Estimated by a model fitted to DFT

Formula	Method	Remark	Work of separation [J/m2]
ZrH2(101)/TiTc(100) interface	surrogate r²SCAN+rVV10	-	4
Pt(001) coating on C49-structured ZrSi2(001)	surrogate r²SCAN+rVV10	this method has passed no lab check, and failed one on pairs that react	4.9